A fitted model's guesses for materials that may not exist:

* As2 La1 Pd2 in #129: ML-r2SCAN SOC-corrected cohesive energy 4.6 eV per atom
* Y2Pt6SnGe in C2/m: ML-r2SCAN SOC-corrected cohesive energy 5.4 eV per atom
* In1 Ni2 Sn4 in #166: ML-r2SCAN SOC-corrected cohesive energy 3.5 eV per atom
* F3 Ga18 Hg1 Rh3 in #162: ML-r2SCAN SOC-corrected cohesive energy 3.3 eV per atom
* Au1 Y1 Zn1 in #62: ML-r2SCAN SOC-corrected cohesive energy 3.8 eV per atom
* Ag3Au8In2 in Cmmm: ML-r2SCAN SOC-corrected cohesive energy 3.3 eV per atom
* zirconium tetrabromide (ZrBr4) in #13: ML-r2SCAN+rVV10 SOC-corrected cohesive energy 3.8 eV per atom
* Ca2 Ga4 Li3 Si1 in #115: ML-r2SCAN SOC-corrected cohesive energy 2.9 eV per atom
* La6Co2Bi in Immm: ML-r2SCAN SOC-corrected cohesive energy 4.1 eV per atom
* Au1 Ca5 Zn2 in #140: ML-r2SCAN SOC-corrected cohesive energy 2.5 eV per atom
* GdWN3 in P21/m: ML-r2SCAN SOC-corrected cohesive energy 6.3 eV per atom
* Au1 Ba4 Na1 O6 in #63: ML-r2SCAN SOC-corrected cohesive energy 4.8 eV per atom
* Cu7 La7 Mo8 W1 in #12: ML-r2SCAN SOC-corrected cohesive energy 4.7 eV per atom
* WPt8Rh2 in Pm: ML-r2SCAN SOC-corrected cohesive energy 5.5 eV per atom
* SrZr2Pt2 in I4/mmm: ML-r2SCAN SOC-corrected cohesive energy 5.6 eV per atom
* RaSrPI in P4/mbm: ML-r2SCAN+rVV10 SOC-corrected cohesive energy 3.7 eV per atom